Pd4Au5Al (C2/m) was studied in ML-DFT (r2SCAN), where its minimum principal-axis bare plasma energy ħω_p,min equals 5.20 eV. Within ML-DFT (r2SCAN), HfRhPdSn (F-43m) is found to have a minimum principal-axis bare plasma energy ħω_p,min of 3.71 eV. Within ML-DFT (r2SCAN), the Sc-Ga compound Sc3Ga5 (Cmcm, orthorhombic) is found to have a minimum principal-axis bare plasma energy ħω_p,min of 3.08 eV. V2TaBi (P4/mmm) was studied in ML-DFT (r2SCAN), where its minimum principal-axis bare plasma energy ħω_p,min equals 2.66 eV. the Y-Pd-Al compound Y3Pd4Al2 (C2/m, monoclinic) was studied in ML-DFT (r2SCAN), where its minimum principal-axis bare plasma energy ħω_p,min equals 2.78 eV. Within ML-DFT (r2SCAN), Sc2Si3NiAg2Pt2 (P4mm, tetragonal) is found to have a minimum principal-axis bare plasma energy ħω_p,min of 3.57 eV. Within ML-DFT (r2SCAN), Y5PtBa4 (P4/mmm) is found to have a minimum principal-axis bare plasma energy ħω_p,min of 1.02 eV. the La-Ca-Mg compound La2CaMg2 (Cmmm, orthorhombic) was studied in ML-DFT (r2SCAN), where its minimum principal-axis bare plasma energy ħω_p,min equals 2.34 eV. Within ML-DFT (r2SCAN), the Sc-Ir-Au compound Sc5IrAu4 (P4/mmm, tetragonal) is found to have a minimum principal-axis bare plasma energy ħω_p,min of 4.54 eV. the Mo-Fe-Al compound MoFe3Al2 (P4/mmm, tetragonal) was studied in ML-DFT (r2SCAN), where its minimum principal-axis bare plasma energy ħω_p,min equals 2.20 eV. Within ML-DFT (r2SCAN), the yttrium rhodium iridium germanide Y2RhIrGe2 (Pmc21, orthorhombic) is found to have a minimum principal-axis bare plasma energy ħω_p,min of 2.24 eV. the gadolinium platinum sulfide Gd5PtS4 (I4/mmm, tetragonal) was studied in ML-DFT (r2SCAN), where its minimum principal-axis bare plasma energy ħω_p,min equals 2.22 eV. V12NiSn3 (Pmmm) was studied in ML-DFT (r2SCAN), where its minimum principal-axis bare plasma energy ħω_p,min equals 1.41 eV. the platinum silver boride Pt2Ag5B (Pbam, orthorhombic) was studied in ML-DFT (r2SCAN), where its minimum principal-axis bare plasma energy ħω_p,min equals 4.26 eV. the Ir-Ni-Cu compound Ir5Ni5Cu2 (C2/m, monoclinic) was studied in ML-DFT (r2SCAN), where its minimum principal-axis bare plasma energy ħω_p,min equals 3.14 eV. Within ML-r2SCAN+rVV10, the Sr-Ni compound Sr4Ni (Cmce, orthorhombic) is found to have a minimum principal-axis bare plasma energy ħω_p,min of 1.94 eV. Within ML-DFT (r2SCAN), the Er-Ti-In compound ErTiIn (P-62m, hexagonal) is found to have a minimum principal-axis bare plasma energy ħω_p,min of 1.24 eV. the V-W-Al compound VWAl2 (P4/mmm, tetragonal) was studied in ML-DFT (r2SCAN), where its minimum principal-axis bare plasma energy ħω_p,min equals 4.15 eV. Sr2Y2ScAl3Ga22 (R3m, rhombohedral) was studied in ML-DFT (r2SCAN), where its minimum principal-axis bare plasma energy ħω_p,min equals 3.29 eV. Within ML-DFT (r2SCAN), the Y-Co-Cu compound Y4Co3Cu (Pmm2, orthorhombic) is found to have a minimum principal-axis bare plasma energy ħω_p,min of 1.39 eV. Sc2Rh3Zn (P-3m1) was studied in ML-DFT (r2SCAN), where its minimum principal-axis bare plasma energy ħω_p,min equals 4.40 eV. Within ML-DFT (r2SCAN), the Hf-Zn-In compound Hf3Zn4In (P4/mmm, tetragonal) is found to have a minimum principal-axis bare plasma energy ħω_p,min of 3.18 eV. ZrTa2Ru3 (P4/mmm) was studied in ML-DFT (r2SCAN), where its minimum principal-axis bare plasma energy ħω_p,min equals 3.49 eV. Within ML-DFT (r2SCAN), LaCoSb2 (P4/nmm) is found to have a minimum principal-axis bare plasma energy ħω_p,min of 1.46 eV.